Learned estimates of DFT results for real and hypothetical materials (not simulated directly)

CH5NaO6P2 (P21/c, monoclinic) | ML-DD-RSH-CAM with spin-orbit coupling | predicted band gap 10.70 eV
Sr15Cu8ScO24 (C2, monoclinic) | ML-DFT-HSE06 | predicted band gap 2.30 eV
Y2GaH3O3 (Imm2, orthorhombic) | an ML model of an optimally tuned hybrid with spin-orbit coupling | predicted band gap 5.09 eV
Ba2LaPd2RhO7 (P212121) | ML-DFT-HSE06 | predicted band gap 2.68 eV
Fr3MgBeGa4CuS10 (P-4, tetragonal) | ML-DFT-HSE06 | predicted band gap 3.18 eV
K6Ni2Pd3Pt3O16 (Cc, monoclinic) | ML-DFT-HSE06 | predicted band gap 2.16 eV
Ag3OsBr2Cl6 (C2/m, monoclinic) | ML-DFT-HSE06 | predicted band gap 0.25 eV
Ag11Zr4Te24 (R3, rhombohedral) | ML-DFT-HSE06 | predicted band gap 0.00 eV
RbBa2NpS5 (Immm) | ML-DFT-HSE06 | predicted band gap 1.34 eV
thallium(I) iodide (Pm-3m, cubic) | an ML model of an optimally tuned hybrid with spin-orbit coupling | predicted band gap 2.23 eV
CsCoScTe3 (Cmcm, orthorhombic) | ML-DFT-HSE06 | predicted band gap 1.23 eV
Ga2TeY (P21/c, monoclinic) | an ML model of an optimally tuned hybrid with spin-orbit coupling | predicted band gap 0.69 eV
La12HfBi2S9 (P4/mmm, tetragonal) | ML-DFT-HSE06 | predicted band gap 0.00 eV
ReYO4 (I41/amd) | ML-DFT-HSE06 | predicted band gap 1.75 eV
MgFeNp2O8 (C2/c, monoclinic) | ML-DFT-HSE06 | predicted band gap 2.22 eV
RbNbBr6 (F-43m, cubic) | ML-DFT-HSE06 | predicted band gap 2.18 eV
KRhCl6 (F-43m, cubic) | ML-DFT-HSE06 | predicted band gap 0.77 eV
Y2Hf3Ti3Fe16Co11Rh3 (R3, rhombohedral) | ML-DFT-HSE06 | predicted band gap 0.00 eV
CaSn4SeS4 (P4mm, tetragonal) | ML-HSE06 with spin-orbit coupling | predicted band gap 0.23 eV
K2Be3Se4 (P2/c, monoclinic) | ML-DFT-HSE06 | predicted band gap 3.91 eV
PdCaCl6 (R3m, rhombohedral) | ML-DD-RSH-CAM with spin-orbit coupling | predicted band gap 3.62 eV
Y(HSeO3)(SeO3) (Cc, monoclinic) | ML-DD-RSH-CAM with spin-orbit coupling | predicted band gap 7.71 eV
mercurous iodide (P63/mmc, hexagonal) | ML-HSE06+D3 | predicted band gap 2.05 eV
Fr3AlBr6 (Fm-3m, cubic) | ML-DFT-HSE06 | predicted band gap 4.26 eV